Estimates, from a fitted model

Columns: ML-estimated thermal conductivity [W/(m K)]; ML-estimated enthalpy of formation [eV/at.]; ML-estimated average atomic volume [Å³]
TmMn2Co3B5O16 4.04 -2.3 9.49
Cd0.4Mn0.6Te 1.63 -0.48 31.0
MgSb 2.90 -0.37 27.2
Cs2NaBiBr6 0.309 -1.5 37.1
SrCoSe2O8 1.98 -1.5 13.39
AlSb0.54As0.46 21.9 -0.40 25.8
PrCo4P9Ge3 5.2 -0.55 15.14
Y2Zn3Ge3 15.7 -0.59 19.19
Rb2LaCl5 0.86 -2.5 31.2
NaGaSe2 1.62 -1.0 24.2
Ag9Te6W2BiS4 0.266 -0.18 25.5
Lu0.9Yb0.1TaO4 (P2/c) 3.10 -3.5 11.88
TiS3O8 2.12 -1.7 14.22
BBrO 4.61 -1.7 21.0
SrAg2O2 1.39 -1.3 16.56
Ta11Se2S 2.14 -0.39 17.78